Estimates for ideal, clean interfaces

ML-estimated r²SCAN+rVV10 predicts that Fm-3m Pt(110) on I4/mmm Bi2O2Te(103) (remark: this method failed a lab check: work of separation) has a work of separation of 2.2 J/m².

ML-estimated r²SCAN+rVV10 predicts that cubic YbHg(111) grown on orthorhombic Cu3Al(100) has a work of separation of 2.3 J/m².

ML-estimated r²SCAN+rVV10 gives orthorhombic PdSi(011) grown on hexagonal Re(0001) a work of separation of 3.5 J/m².

ML-estimated r²SCAN+rVV10 predicts that cubic Ag(110) grown on cubic Bi4Si3O12(110) (remark: this method failed a lab check: work of separation) has a work of separation of 0.7 J/m².

ML-estimated r²SCAN+rVV10 predicts that cubic ScAl3(111) grown on rhombohedral Cs2O(0001) (remark: this method failed a lab check: work of separation) has a work of separation of 0.5 J/m².

ML-estimated r²SCAN+rVV10 predicts that orthorhombic Cu2GeTe3(101) grown on trigonal TiTe2(0001) has a work of separation of 0.4 J/m².

ML-estimated r²SCAN+rVV10 predicts that Fm-3m SrSe(100) on Pnma Mg2SiO4(010) has a work of separation of 1 J/m².

ML-estimated r²SCAN+rVV10 gives hexagonal NiSb(10-11) grown on cubic ScSe(100) a work of separation of 1.8 J/m².

ML-estimated r²SCAN+rVV10 gives tetragonal W2B(101) grown on monoclinic Nb2Se(001) a work of separation of 2.5 J/m².

ML-estimated r²SCAN+rVV10 gives cubic Mo3Ge(100) grown on hexagonal ZrNi3(10-11) a work of separation of 4.9 J/m².

ML-estimated r²SCAN+rVV10 predicts that K(110) on C(0001) (graphite structure) (remark: this method failed its lab check) has a work of separation of 0.5 J/m².

ML-estimated r²SCAN+rVV10 gives P6/mmm YSi2(10-10) on Pm-3m Ca3PN(110) (remark: this method failed a lab check: work of separation) a work of separation of 1.2 J/m².